# Machine-learning estimates

At the ML-r2SCAN+rVV10 with HSE06 band edges level, a film of P2/c InNbO₄ (010) on R-3c Al₂O₃ (01-12), fit 2 shows a valence band offset ΔE_v (positive if lower in the substrate) of -0.44 eV.

At the ML-r2SCAN+rVV10 level, N₃₂Na₃₄Cl₄O₆W₂ (P-1, triclinic) shows a predicted bandgap energy of 0.04 eV.

According to ML-HSE06 hybrid DFT, N_O in CaGeO₃ (calcium metagermanate) (P-1, triclinic) (remark: further charges may be stable) has a trap level E_t − E_v (0/−1) of 2.37 eV.

According to ML-r2SCAN meta-GGA, Be₄Cu₁₄SiHg₂Ge₂ (R3m, rhombohedral) has an incompressibility of 131 GPa.

At the ML-r2SCAN+rVV10 level, ZnGeSe₃ (C222₁, orthorhombic) shows a predicted bandgap energy of 1.51 eV.

At the ML-HSE06 hybrid DFT level, the (230) surface plane of ordered Hg₀.₂₅Zn₀.₇₅Te (Pmn2₁, orthorhombic) (from the bulk band edges) shows an IP of 5.45 eV.

According to ML-r2SCAN meta-GGA, ZrTi₂Ir₂ (P-1, triclinic) has a plasma energy ħω_p of 2.66 eV.

At the ML-r2SCAN meta-GGA level, HoNi₄In (Cmmm, orthorhombic) shows a G-modulus of 63 GPa.

At the ML-r2SCAN+rVV10 with HSE06 band edges level, a film of Pmc2₁ AlInN₂ (100) [wurtzite (11-20)] on Fd-3m La₂Hf₂O₇ (110) shows a valence band offset ΔE_v (positive if lower in the substrate) of 1.41 eV.

At the ML-r2SCAN meta-GGA level, Hf₂ZnGa (P4/mmm, tetragonal) shows a predicted bandgap energy of 0.00 eV.

At the ML-r2SCAN meta-GGA level, neutral V_Sc in Sc₂PdSn₈ (P4/mmm, tetragonal) (Sc-rich conditions) shows a formation enthalpy of 1.42 eV.

According to ML-r2SCAN meta-GGA, Sr₈Ga₃SbO₁₄ (R3m, rhombohedral) has a conduction-band effective mass of 1.02 m_e.

At the ML-r2SCAN+U and PBEsol+U level, BaTiS3 (Pnma) shows a static relative permittivity of 108.

At the ML-r2SCAN+rVV10 level, the (10-1) surface plane of Tl₂Sb₂TeSe₂S (P-1, triclinic) shows a surface energy per unit area of 0.27 J/m².

At the ML-r2SCAN meta-GGA level, C₂₆H₃₀N₁₂O₈ (P-1, triclinic) shows a direction-averaged coefficient of linear thermal expansion (CLTE) at 300 K of 20.7 ppm/°C.

At the ML-r2SCAN+rVV10 with HSE06 band edges level, a film of Pm-3m KMgF₃ (110) on Fm-3m PbTe (100) shows a valence band offset ΔE_v (positive if lower in the substrate) of -5.94 eV.

According to ML-r2SCAN+U, the (11-20) surface plane of Y₂O₃ (yttrium oxide) (R-3c, rhombohedral) has a surface energy per unit area of 1.51 J/m².

At the ML-r2SCAN meta-GGA level, Ti₂V₃Mn (R-3m, rhombohedral) shows a ΔH_f of -0.03 eV/atom.

At the ML-r2SCAN meta-GGA level, one calcium and one zirconium atom with their lattice sites swapped in CaZr₂O₅ (P-1, triclinic) (charge: 0) shows a formation energy of a close antisite pair of 1.23 eV.

According to ML-r2SCAN and r2SCAN+rVV10, C₁₇H₁₇NO₂S (P2₁, monoclinic) has a static relative permittivity of 3.72.

According to ML-r2SCAN+rVV10, amorphous B60Ni25Cu15 oxide (remark: a learned potential made the glass) has a density of 3.16 g/cm³.

At the ML-r2SCAN+rVV10 level, BiAsTeSe₂ (R3m, rhombohedral) shows a conduction-band effective mass of 0.153 m_e.

According to ML-r2SCAN+rVV10, monolayer PdS2 on RuAl(110) has a W_ad (unrelaxed) of 2.84 J/m².

At the ML-r2SCAN+rVV10 with HSE06 band edges level, Pca21 Bi2MoO6(100) on P42/mnm GeO2(110) shows a valence band offset ΔE_v (positive if lower in the substrate) of 0.13 eV.

According to ML-r2SCAN meta-GGA, Tl₆TaVS₈ (P-43m, cubic) (remark: without LO-TO splitting) has a top zone-centre optical mode of 458 cm^-1.

At the ML-HSE06 with spin–orbit coupling level, the Ge₀.₉₆₈₇₅Si₀.₀₃₁₂₅–ZnTe₀.₆₂₅S₀.₃₇₅ heterointerface, (001) orientation, at the in-plane lattice constant of InP (remark: this method failed a lab check) shows a valence band offset ΔE_v (positive if lower in the second layer) of 0.97 eV.

At the ML-r2SCAN meta-GGA level, Cr₂O₃ (chromia) (Fdd2, orthorhombic) (remark: without LO-TO splitting) shows a top zone-centre optical mode of 692 cm^-1.

According to ML-r2SCAN+rVV10, the (211) surface plane of Nd₃PbN (Pm-3m, cubic) has a surface energy per unit area of 1.24 J/m².

According to ML-r2SCAN meta-GGA, Ni₄Al₃ (I4/mmm, tetragonal) has an incompressibility of 178 GPa.

At the ML-r2SCAN with HSE06 band edges level, Vac_Nb in Nb₃VO₁₀ (P2₁/c, monoclinic) (remark: further charges may be stable) shows a trap level E_t − E_v (+1/0) of 1.14 eV.

At the ML-r2SCAN meta-GGA level, a dilute O impurity in A15 molybdenum shows an enthalpy of solution from the pure element of -0.50 eV.

At the ML-r2SCAN+rVV10 level, NbV₃Cu₂Se₂ (R-3m, rhombohedral) shows a ΔH_f of -0.35 eV/atom.